Machine-learning estimates, not calculations

compound & system & theory & remark & ε(0/-1) referenced to the valence band edge [eV] \\
\hline
monoclinic HfO2 & 1NN complex of Mn substituting for Hf with Sn on the Hf sublattice & ML-HSE06 & shallow levels aren't counted & 1.87 \\